Machine-learning estimates, not calculations

| compound | functional | remark | interface separation energy [J/m2] |
|---|---|---|---|
| hexagonal Co(10-10)/Sm₂O₂S(0001) stack | surrogate r2SCAN+rVV10 | this method failed a lab check: work of separation | 1.63 |
| tetragonal YSi₂(001)/AuSn(10-10) stack | surrogate r2SCAN+rVV10 | - | 1.41 |
| Zr(10-10)/TaP(103) stack | surrogate r2SCAN+rVV10 | - | 4.34 |
| Nb₃Ge(110)/Co₂FeAl(111) stack | surrogate r2SCAN+rVV10 | - | 4.83 |